- As1 Ca2 O7 V1 (Cm, no. 8): ML-r²SCAN+U and HSE06 longitudinal piezoelectric d constant maximised over direction 2.0 pC/N
- In2 Mg3 Te6 (R3, no. 146): ML-r²SCAN+rVV10 and r²SCAN longitudinal piezoelectric d constant maximised over direction 5.5 pC/N
- Cu1 O8 V3 (P1, no. 1): ML-PBEsol+U longitudinal piezoelectric d constant maximised over direction 12.1 pC/N
- Ca1 Cd1 O2 (P$\bar{4}$m2, no. 115): ML-r²SCAN longitudinal piezoelectric d constant maximised over direction 31.8 pC/N
- Gd1 Li1 Mg1 O6 W1 (P2$_{1}$, no. 4): ML-r²SCAN and HSE06 longitudinal piezoelectric d constant maximised over direction 4.7 pC/N
- Be1 Ge2 Mg1 P4 (I$\bar{4}$, no. 82): ML-r²SCAN+rVV10 and r²SCAN longitudinal piezoelectric d constant maximised over direction 0.5 pC/N
- Ba3 Se9 Y4 (R32, no. 155): ML-r²SCAN longitudinal piezoelectric d constant maximised over direction 2.1 pC/N
- AgBS2 (I-42d): ML-r²SCAN longitudinal piezoelectric d constant maximised over direction 5.4 pC/N
- O7 P1 Rh2 V1 (Cm, no. 8): ML-r²SCAN+U and HSE06 longitudinal piezoelectric d constant maximised over direction 8.1 pC/N
- Ni3 O6 W1 (R3, no. 146): ML-r²SCAN+U and HSE06 longitudinal piezoelectric d constant maximised over direction 8.4 pC/N
- As1 Ga3 S3 (P6$_{3}$mc, no. 186): ML-r²SCAN+rVV10 and r²SCAN longitudinal piezoelectric d constant maximised over direction 2.7 pC/N
- Ba3 Mg5 Mn5 S13 (Ama2, no. 40): ML-r²SCAN longitudinal piezoelectric d constant maximised over direction 6.3 pC/N
- Mg3 O25 Ta8 V4 (P1, no. 1): ML-r²SCAN+U and HSE06 longitudinal piezoelectric d constant maximised over direction 3.9 pC/N
- Ba3 O9 Y4 (R32, no. 155): ML-r²SCAN longitudinal piezoelectric d constant maximised over direction 0.7 pC/N
- GaBiS3 (Pna21): ML-r²SCAN longitudinal piezoelectric d constant maximised over direction 14.0 pC/N
- Bi1 Ca2 O6 Sb1 (Pc, no. 7): ML-r²SCAN longitudinal piezoelectric d constant maximised over direction 7.3 pC/N